Values estimated by a neural network for materials that may not exist (not first-principles results)

Compound; Space group; Functional; Remark; Result
LaNbPt6; P4/mmm; ML-r2SCAN; -; average volume per atom 17.3 A^3/atom
LaGaP3; Pna21; ML-r2SCAN; -; ΔE(VB1–VB2) 0.002 eV
ZrNbSe4; P2/m; ML-r²SCAN+rVV10; -; imaginary part of the interband dielectric function at 3 eV 4.12
LaInSeS2; Pnnm; ML-GW (G₀W₀@r²SCAN); -; estimated minimum direct band gap with spin-orbit coupling 2.23 eV
HgVO4; C2/c; ML-r²SCAN+U; -; mean-field ordering temperature 23.8 K
La3(WO6)(BO3); P6_3; ML-r2SCAN; -; average phonon frequency ⟨ω⟩ 388 1/cm
RbLi2Br2Cl; P2_1/m; ML-r²SCAN+rVV10 shifted to the HSE06 gap; -; RI at 589 nm 1.68
rhombohedral LaAlO3(01-12) covered by α-W(110); -; ML-r²SCAN+rVV10 with HSE06 band edges; this method failed a lab check; barrier height Φ_Bp 3.23 eV
Bi6SnTe5; C2/m; ML-r²SCAN+rVV10; -; reflectivity at the bottom of the spectral dip 74.9 %
Sc2Pd4Au3Ge; P-4m2; ML-r2SCAN; -; bulk resistivity × electron mean free path 17.0 ×10⁻¹⁶ Ω m²
Ba6Au2Zn; Fmmm; ML-r2SCAN; -; Debye temperature from the mean lattice vibrational frequency 126 K
Ba2PdAgP2; P-6m2; ML-r2SCAN; -; characteristic Debye temperature Θ 269 K